Surrogate-model predictions

Task: estimate the estimated r2SCAN+rVV10 result for P63/mmc Ti3Al(0001) on Pm-3m NbRh3(111).
Answer: work of separation 5.6 J/m²

Task: estimate the estimated r2SCAN+rVV10 result for a TaS$_{3}$(10-2)/Pt$_{2}$Si(101) junction.
Answer: work of separation 0.8 J/m²

Q: What does estimated r2SCAN+rVV10 give for a Ti$_{2}$O$_{3}$(01-12)/Sr$_{3}$V$_{2}$O$_{8}$(01-12) junction (remark: this method failed a lab check: work of separation)?
A: The work of separation is 1.1 J/m².

Task: estimate the estimated r2SCAN+rVV10 result for Pm-3m Fe4N(100) on I41md NbP(001).
Answer: work of separation 4.3 J/m²

Q: What does estimated r2SCAN+rVV10 give for Fm-3m KI(100) on Fd-3m C(110)?
A: The work of separation is 0.4 J/m².

Q: What does estimated r2SCAN+rVV10 give for I4/mmm HfH2(101) on P63/mmc Er(0001)?
A: The work of separation is 2.3 J/m².

Task: estimate the estimated r2SCAN+rVV10 result for Pm-3n V3Sb(111) on P-3m1 PdTe2(0001).
Answer: work of separation 2.9 J/m²

Task: estimate the estimated r2SCAN+rVV10 result for a MnGa(001)/Ta$_{2}$Ni(211) junction.
Answer: work of separation 4.6 J/m²